Machine-learning estimates, not calculations

Task: estimate the estimated HSE06 result for Hf_Al-P_Al in theta-Al2O3.
Answer: association energy (neutral pair from neutral constituents, positive means attraction) 1.09 eV

Task: estimate the ML-HSE06 result for Ga_Hf-O_i in ZrHfO4 (space group Pc) (an ordered alloy) (remark: shallow levels aren't counted).
Answer: (+/2+) thermodynamic transition level below the conduction band edge 4.93 eV

Q: What does surrogate HSE06 give for As on N's site next to La on Al's site in wurtzite AlN (space group P63mc) (remark: shallow levels aren't counted)?
A: The (+/2+) thermodynamic transition level above the valence band edge is 1.22 eV.

Task: estimate the surrogate HSE06 result for Ga_i-O_i in monoclinic Ga2O3 (remark: shallow levels aren't counted).
Answer: (+/3+) thermodynamic transition level above the valence band edge 1.72 eV

Q: What does ML-predicted HSE06 give for Al_Si-Bi_C in 4H-SiC?
A: The association energy ((Al_Si–Bi_C)^• from Al_Si′ + Bi_C^••, positive means attraction) is 1.49 eV.

Task: estimate the ML-estimated HSE06 result for a pair made of a substitutional Y impurity at the Hf site and vanadium in an interstitial position in hafnon (HfSiO4) (remark: shallow levels aren't counted).
Answer: (-/0) thermodynamic transition level below the conduction band edge 1.87 eV

Q: What does estimated HSE06 give for Na_i-Na_i in wurtzite BeO?
A: The association energy (neutral pair from neutral constituents, positive means attraction) is 2.47 eV.

Task: estimate the surrogate HSE06 result for Hf diffusing interstitially in SiO2 (space group P3221) (α-quartz, neutral charge state).
Answer: migration barrier 1.34 eV